* GaAs0.5625P0.4375/MgS on GaAs(001): ML-HSE06 + SOC (remark: this method failed a lab check) barrier height for holes going from GaAs0.5625P0.4375 to MgS 2.4 eV
* GaAs/Ga0.9375In0.0625As heterojunction, coherently strained to (110)-oriented AlAs: ML-HSE06 + SOC (remark: this method failed a lab check) barrier height for holes going from GaAs to In0.0625Ga0.9375As 0.0 eV
* Si0.71875Ge0.21875Sn0.0625/MgS heterojunction, coherently strained to (110)-oriented Ge: ML-HSE06 + SOC (remark: this method failed a lab check) barrier height for holes going from Si0.71875Ge0.21875Sn0.0625 to MgS 2.4 eV
* InAs/CdS0.5Se0.4375Te0.0625 heterojunction, coherently strained to (001)-oriented InP: ML-HSE06 + SOC (remark: this method failed a lab check) barrier height for holes going from InAs to CdS0.5Se0.4375Te0.0625 1.0 eV
* AlAs0.25P0.75/In0.25Al0.75P on InP(001): ML-HSE06 + SOC (remark: this method failed a lab check) barrier height for holes going from AlAs0.25P0.75 to In0.25Al0.75P 0.0 eV
* In0.25Ga0.75As0.3125Sb0.6875/In0.25Ga0.75As0.5Sb0.5 heterojunction, coherently strained to (001)-oriented GaSb: ML-HSE06 + SOC (remark: this method failed a lab check) barrier height for holes going from In0.25Ga0.75As0.3125Sb0.6875 to In0.25Ga0.75As0.5Sb0.5 0.1 eV
* Si0.6875Ge0.25Sn0.0625/Al0.75In0.25As heterojunction, coherently strained to (001)-oriented Si0.375Ge0.625: ML-HSE06 + SOC (remark: this method failed a lab check) barrier height for holes going from Si0.6875Ge0.25Sn0.0625 to In0.25Al0.75As 0.3 eV
* Ga0.625Al0.375P/AlAs0.5P0.1875Sb0.3125 heterojunction, coherently strained to (110)-oriented GaAs: ML-HSE06 + SOC (remark: this method failed a lab check) barrier height for holes going from Al0.375Ga0.625P to AlAs0.5P0.1875Sb0.3125 -0.6 eV
* Ga0.1875Al0.8125As/In0.5Al0.25Ga0.25As0.3125P0.6875 heterojunction, coherently strained to (110)-oriented GaAs: ML-HSE06 + SOC (remark: this method failed a lab check) barrier height for holes going from Al0.8125Ga0.1875As to In0.5Al0.25Ga0.25As0.3125P0.6875 -0.1 eV
* Al0.4375In0.5625As/GaSb heterojunction, coherently strained to (001)-oriented GaSb: ML-HSE06 + SOC (remark: this method failed a lab check) barrier height for holes going from In0.5625Al0.4375As to GaSb -0.7 eV
* Ga0.6875In0.3125P/In0.4375Al0.5625As0.5P0.5 heterojunction, coherently strained to (001)-oriented GaAs0.3125Sb0.6875: ML-HSE06 + SOC (remark: this method failed a lab check) barrier height for holes going from In0.3125Ga0.6875P to In0.4375Al0.5625As0.5P0.5 0.2 eV
* GaAs/Cd0.875Mg0.125S on Al0.8125Ga0.1875As(001): ML-HSE06 + SOC (remark: this method failed a lab check) barrier height for holes going from GaAs to Cd0.875Mg0.125S 1.5 eV
* InP0.8125As0.1875/Ga0.5In0.5As heterojunction, coherently strained to (110)-oriented GaSb: ML-HSE06 + SOC (remark: this method failed a lab check) barrier height for holes going from InAs0.1875P0.8125 to In0.5Ga0.5As -0.3 eV
* In0.1875Al0.375Ga0.4375As/AlSb heterojunction, coherently strained to (001)-oriented InP: ML-HSE06 + SOC (remark: this method failed a lab check) barrier height for holes going from In0.1875Al0.375Ga0.4375As to AlSb -0.5 eV
* Hg0.625Zn0.375S0.8125Te0.1875/Zn0.0625Cd0.5Mg0.4375S heterojunction, coherently strained to (001)-oriented GaP: ML-HSE06 + SOC (remark: this method failed a lab check) barrier height for holes going from Hg0.625Zn0.375S0.8125Te0.1875 to Zn0.0625Cd0.5Mg0.4375S 1.3 eV
* In0.75Al0.25As0.5625P0.4375/Ga0.4375In0.5625As heterojunction, coherently strained to (001)-oriented Al0.5Ga0.5Sb: ML-HSE06 + SOC (remark: this method failed a lab check) barrier height for holes going from In0.75Al0.25As0.5625P0.4375 to In0.5625Ga0.4375As -0.3 eV
* In0.3125Ga0.6875As0.75Sb0.25/Al0.8125In0.1875As heterojunction, coherently strained to (001)-oriented AlAs0.625Sb0.375: ML-HSE06 + SOC (remark: this method failed a lab check) barrier height for holes going from In0.3125Ga0.6875As0.75Sb0.25 to In0.1875Al0.8125As 0.7 eV
* Ga0.75In0.25As/Zn0.875Hg0.125Se heterojunction, coherently strained to (001)-oriented InP: ML-HSE06 + SOC (remark: this method failed a lab check) barrier height for holes going from In0.25Ga0.75As to Hg0.125Zn0.875Se 0.7 eV
* Al0.8125In0.1875P/Ga0.5625Al0.4375As heterojunction, coherently strained to (001)-oriented GaAs: ML-HSE06 + SOC (remark: this method failed a lab check) barrier height for holes going from In0.1875Al0.8125P to Al0.4375Ga0.5625As -0.6 eV
* GaSb/In0.8125Ga0.1875As0.75Sb0.25 heterojunction, coherently strained to (001)-oriented InP: ML-HSE06 + SOC (remark: this method failed a lab check) barrier height for holes going from GaSb to In0.8125Ga0.1875As0.75Sb0.25 0.4 eV
* In0.5625Al0.0625Ga0.375As/GaSb0.125As0.875 heterojunction, coherently strained to (001)-oriented ZnTe: ML-HSE06 + SOC (remark: this method failed a lab check) barrier height for holes going from In0.5625Al0.0625Ga0.375As to GaAs0.875Sb0.125 -0.3 eV
* AlSb0.1875As0.8125/In0.375Al0.625As0.6875P0.3125 heterojunction, coherently strained to (001)-oriented GaAs: ML-HSE06 + SOC (remark: this method failed a lab check) barrier height for holes going from AlAs0.8125Sb0.1875 to In0.375Al0.625As0.6875P0.3125 0.2 eV
* Ge/Sn0.0625Si0.9375 heterojunction, coherently strained to (001)-oriented Si0.25Ge0.75: ML-HSE06 + SOC (remark: this method failed a lab check) barrier height for holes going from Ge to Si0.9375Sn0.0625 0.6 eV
* Al0.0625In0.9375As/In0.875Al0.125As0.5Sb0.5 heterojunction, coherently strained to (001)-oriented GaAs0.375Sb0.625: ML-HSE06 + SOC (remark: this method failed a lab check) barrier height for holes going from In0.9375Al0.0625As to In0.875Al0.125As0.5Sb0.5 -0.5 eV
* GaAs/Zn0.6875Cd0.3125S0.125Se0.875 heterojunction, coherently strained to (001)-oriented ZnTe: ML-HSE06 + SOC (remark: this method failed a lab check) barrier height for holes going from GaAs to Zn0.6875Cd0.3125S0.125Se0.875 0.9 eV
* Si0.40625Ge0.59375/Al0.6875Ga0.3125As0.875Sb0.125 on Ge(110): ML-HSE06 + SOC (remark: this method failed a lab check) barrier height for holes going from Si0.40625Ge0.59375 to Al0.6875Ga0.3125As0.875Sb0.125 0.5 eV
* Ge/Al0.125Ga0.875As on GaAs(001): ML-HSE06 + SOC (remark: this method failed a lab check) barrier height for holes going from Ge to Al0.125Ga0.875As 0.7 eV
* CdO/In0.1875Al0.5Ga0.3125N heterojunction, coherently strained to (0001)-oriented AlN: ML-HSE06 + SOC (remark: this method failed a lab check) barrier height for holes going from CdO to In0.1875Al0.5Ga0.3125N 0.6 eV
* In0.3125Ga0.6875P0.25Sb0.75/Mg0.3125Hg0.6875S heterojunction, coherently strained to (001)-oriented InP: ML-HSE06 + SOC (remark: this method failed a lab check) barrier height for holes going from In0.3125Ga0.6875P0.25Sb0.75 to Hg0.6875Mg0.3125S 1.6 eV
* AlP0.5625As0.4375/In0.1875Al0.25Ga0.5625As0.25P0.75 heterojunction, coherently strained to (110)-oriented GaAs: ML-HSE06 + SOC (remark: this method failed a lab check) barrier height for holes going from AlAs0.4375P0.5625 to In0.1875Al0.25Ga0.5625As0.25P0.75 -0.3 eV
* AlSb0.4375As0.5625/Mg0.6875Cd0.3125S heterojunction, coherently strained to (110)-oriented InP: ML-HSE06 + SOC (remark: this method failed a lab check) barrier height for holes going from AlAs0.5625Sb0.4375 to Cd0.3125Mg0.6875S 2.1 eV
* Hg0.25Zn0.75S0.125Te0.875/Al0.125In0.875As heterojunction, coherently strained to (001)-oriented InAs: ML-HSE06 + SOC (remark: this method failed a lab check) barrier height for holes going from Hg0.25Zn0.75S0.125Te0.875 to In0.875Al0.125As 0.1 eV